# Predictions of a model fitted to DFT (not first-principles results)

According to ML-r2SCAN meta-GGA, ZrPt6Sn in P4/mmm has a K_0 of 228 GPa.
According to ML-HSE06+SOC, In0.5625Ga0.4375As/AlAs on ZnSe(001) (remark: this method failed a lab check) has a conduction band offset (AlAs relative to In0.5625Ga0.4375As) of 0.53 eV.
According to ML-r²SCAN+rVV10, Nb2CuMo2S2O19 in P1 has a predicted bandgap energy of 0.76 eV.
According to ML-r2SCAN meta-GGA, the (111) surface of V4Pd5Cu in P4/m has a specific surface energy of 2.04 J/m2.
According to ML-r2SCAN meta-GGA, one copper and one iridium atom with their lattice sites swapped in Ir2Cu2La in I4/mmm (charge: 0) has a swap energy ΔE_swap for two nearby atoms of 0.14 eV.
At the ML-r2SCAN meta-GGA level, the (11-20) surface of Pt6Rh in R-3m shows a specific surface energy of 2.01 J/m2.
According to ML-r²SCAN+rVV10, ordered CdTe0.5S0.5 in P-4m2 has an average linear thermal expansion coefficient at 300 K of 4.0 ×10⁻⁶ K⁻¹.
According to ML-r2SCAN meta-GGA, ZnAlAsTe in R3m has a modulus of elasticity in shear of 34.3 GPa.
According to ML-r²SCAN+rVV10, melt-quenched amorphous Si26.6Y12O41.8N19.6 (remark: a learned potential made the glass) has a volumetric mass density of 3.57 g cm⁻³.
At the ML-r²SCAN+rVV10 level, melt-quenched amorphous Sb-Se-As (27 at.% Se and 13 at.% As, balance Sb) (remark: a learned potential made the glass) shows a formation energy of 0.01 eV atom⁻¹.
At the ML-r2SCAN meta-GGA level, ZnPd5As in P4/mmm shows a modulus of elasticity in shear of 54 GPa.
According to ML-r²SCAN+rVV10, CaH2F2 in P42/mmc has a formation energy per atom of -2.41 eV atom⁻¹.
At the ML-r²SCAN+rVV10 with HSE06 band edges level, the Cd (0001)–1L-ZrNCl interface (remark: this method failed a lab check) shows a Φ_Bn of 0.12 eV.
According to ML-r²SCAN+rVV10 with HSE06 band edges, orthorhombic GaO2H (100)/zinc-blende AlSb (110) has a valence band offset (GaO2H relative to AlSb) of -4.22 eV.
At the ML-HSE06+SOC level, InAs/In0.1875Al0.8125P0.0625Sb0.9375 on InP(001) (remark: this method failed a lab check) shows a conduction band offset (In0.1875Al0.8125P0.0625Sb0.9375 relative to InAs) of 1.03 eV.
According to ML-r²SCAN+rVV10, YScGa2Pd6Pt6 in P4/mmm has a predicted bandgap energy of 0.00 eV.
At the ML-r²SCAN+rVV10 level, Pm-3m TiRu(100) on F-43m CdS(100), fit 2 (remark: this method failed a lab check) shows a work of separation per unit area of 3.10 J/m2.
According to ML-r²SCAN+rVV10, Mo(110) on Al-ended AlB2(10−14) (aluminium diboride structure) (remark: this method failed a lab check) has an interface separation energy of 3.94 J/m2.
According to ML-r²SCAN+U+rVV10 and HSE06, Rb3Tm2Cl9 in P63/mmc has an optical permittivity ε_opt of 2.67.
At the ML-r2SCAN meta-GGA level, Cd2Ba2TeOF4 in I4/mmm shows an average electron effective mass of 0.31 m0.
According to ML-r2SCAN meta-GGA, the (100) surface plane of Ca2Sr4SbAs5 in Pma2 has an ionization potential (IP) of 3.43 eV.
According to ML-r2SCAN meta-GGA, Be and Y on each other's sites in YBe4P2 in P42/mnm (charge: 0) has a swap energy ΔE_swap for two nearby atoms of 4.28 eV.
According to ML-r²SCAN with hybrid band edges, a-LaO1.29N0.14 in contact with 1L-WS2 (remark: a learned potential made the glass; this method failed a lab check) has a conduction band offset (La1O1.29N0.14 relative to WS2) of 2.83 eV.
According to ML-r2SCAN meta-GGA, Rh12La2C7 in P-6 has a formation energy per atom of -0.20 eV atom⁻¹.